Learned estimates of DFT results for real and hypothetical materials (not calculations):

- fcc Cu, Ag at infinite dilution: ML-r²SCAN heat of solution from its element 0.6 eV
- W (space group Im-3m), Rh at infinite dilution: ML-r²SCAN heat of solution from its element 1.0 eV